Estimates for ideal, clean interfaces

Calculations on the TaRuSb(100)/SrTiO$_3$(100) interface with estimated r2SCAN+rVV10 yield a separation work of 1.6 J/m^2.

With estimated r2SCAN+rVV10, we obtain for P4/mmm BaNb7O9(001) on P-3m1 Ba3MgNb2O9(01-11) (remark: this method failed a lab check: work of separation) a separation work of 2.7 J/m^2.